# Learned estimates of DFT results for materials that may not exist

Q: What does ML-r2SCAN+rVV10 give for non-crystalline Mg$_{0.35}$P$_{0.04}$Te$_{0.53}$Se$_{0.08}$ (remark: a learned potential made the glass)?
A: The formation energy per atom (E$_{form}$) is -0.61 eV per atom.

Task: estimate the ML-r2SCAN+rVV10 result for amorphous C35W65 at 2.487 g/cm³ (remark: a learned potential made the glass).
Answer: formation energy per atom (E$_{form}$) 0.45 eV per atom

Q: What does ML-r2SCAN+rVV10 give for non-crystalline Sb$_{0.52}$P$_{0.17}$Te$_{0.21}$S$_{0.1}$ (remark: a learned potential made the glass)?
A: The formation energy per atom (E$_{form}$) is 0.06 eV per atom.

Task: estimate the ML-r2SCAN+rVV10 result for amorphous Si49P28Al17Zn6 oxide (remark: a learned potential made the glass).
Answer: formation energy per atom (E$_{form}$) -2.76 eV per atom

Q: What does ML-r2SCAN+rVV10 give for non-crystalline Al$_{0.52}$P$_{0.26}$Si$_{0.22}$O$_{1.87}$ (remark: a learned potential made the glass)?
A: The formation energy per atom (E$_{form}$) is -2.92 eV per atom.

Task: estimate the ML-r2SCAN+rVV10 result for non-crystalline LaZrHfO$_{x}$N$_{y}$ (La:Zr:Hf = 55:28:17, O:N = 78:22) (remark: a learned potential made the glass).
Answer: formation energy per atom (E$_{form}$) -3.23 eV per atom

Q: What does ML-r2SCAN+rVV10 give for non-crystalline Sb$_{0.22}$B$_{0.78}$ (remark: a learned potential made the glass)?
A: The formation energy per atom (E$_{form}$) is 0.16 eV per atom.

Task: estimate the ML-r2SCAN+rVV10 result for non-crystalline B$_{0.56}$In$_{0.3}$Al$_{0.07}$Ba$_{0.07}$O$_{1.465}$ (remark: a learned potential made the glass).
Answer: formation energy per atom (E$_{form}$) -2.44 eV per atom

Task: estimate the ML-r2SCAN+rVV10 result for non-crystalline Ta$_{0.58}$Sc$_{0.42}$O$_{2.08}$ (remark: a learned potential made the glass).
Answer: formation energy per atom (E$_{form}$) -3.34 eV per atom

Task: estimate the ML-r2SCAN+rVV10 result for non-crystalline Bi$_{0.26}$Sb$_{0.07}$Se$_{0.67}$ (remark: a learned potential made the glass).
Answer: formation energy per atom (E$_{form}$) -0.19 eV per atom

Task: estimate the ML-r2SCAN+rVV10 result for non-crystalline Ge$_{0.15}$Sb$_{0.12}$Te$_{0.25}$S$_{0.48}$ (remark: a learned potential made the glass).
Answer: formation energy per atom (E$_{form}$) -0.13 eV per atom

Task: estimate the ML-r²SCAN result for non-crystalline W$_{0.19}$Co$_{0.11}$Si$_{0.2}$B$_{0.5}$ (remark: a learned potential made the glass).
Answer: formation energy per atom (E$_{form}$) 0.07 eV per atom

Q: What does ML-r2SCAN+rVV10 give for amorphous Y46N12Si33Ni9 at 2.788 g/cm³ (remark: a learned potential made the glass)?
A: The formation energy per atom (E$_{form}$) is -0.71 eV per atom.

Q: What does ML-r2SCAN+rVV10 give for non-crystalline GeHfYSiO$_{x}$N$_{y}$ (Ge:Hf:Y:Si = 39:24:20:17, O:N = 63:37) (remark: a learned potential made the glass)?
A: The formation energy per atom (E$_{form}$) is -2.19 eV per atom.

Task: estimate the ML-r2SCAN+rVV10 result for non-crystalline Mg$_{0.42}$Hf$_{0.4}$Nb$_{0.14}$Al$_{0.04}$O$_{1.63}$ (remark: a learned potential made the glass).
Answer: formation energy per atom (E$_{form}$) -3.30 eV per atom

Task: estimate the ML-r2SCAN+rVV10 result for non-crystalline Bi$_{0.72}$Sn$_{0.28}$O$_{1.64}$ (remark: a learned potential made the glass).
Answer: formation energy per atom (E$_{form}$) -1.47 eV per atom

Q: What does ML-r²SCAN give for a-Al$_{0.38}$Co$_{0.31}$Ta$_{0.31}$ (remark: a learned potential made the glass)?
A: The formation energy per atom (E$_{form}$) is -0.15 eV per atom.

Q: What does ML-r2SCAN+rVV10 give for non-crystalline Zn$_{0.76}$Al$_{0.12}$Zr$_{0.12}$O$_{1.18}$ (remark: a learned potential made the glass)?
A: The formation energy per atom (E$_{form}$) is -2.11 eV per atom.

Task: estimate the ML-r2SCAN+rVV10 result for non-crystalline Si–B–C (13 at.% Si, 9 at.% B and 78 at.% C, 2.232 g/cm3) (remark: a learned potential made the glass).
Answer: formation energy per atom (E$_{form}$) 0.53 eV per atom

Task: estimate the ML-r2SCAN+rVV10 result for amorphous Ni19Si42Te23Se16 (remark: a learned potential made the glass).
Answer: formation energy per atom (E$_{form}$) -0.12 eV per atom

Q: What does ML-r2SCAN+rVV10 give for non-crystalline Zr$_{0.72}$Y$_{0.28}$O$_{1.86}$ (remark: a learned potential made the glass)?
A: The formation energy per atom (E$_{form}$) is -3.73 eV per atom.

Task: estimate the ML-r2SCAN+rVV10 result for non-crystalline Ge$_{0.14}$S$_{0.86}$ (remark: a learned potential made the glass).
Answer: formation energy per atom (E$_{form}$) -0.06 eV per atom

Task: estimate the ML-r2SCAN+rVV10 result for non-crystalline Ge$_{0.22}$Te$_{0.21}$S$_{0.57}$ (remark: a learned potential made the glass).
Answer: formation energy per atom (E$_{form}$) -0.14 eV per atom

Q: What does ML-r²SCAN give for a-Ti$_{0.67}$Zr$_{0.25}$Ba$_{0.08}$ (remark: a learned potential made the glass)?
A: The formation energy per atom (E$_{form}$) is 0.19 eV per atom.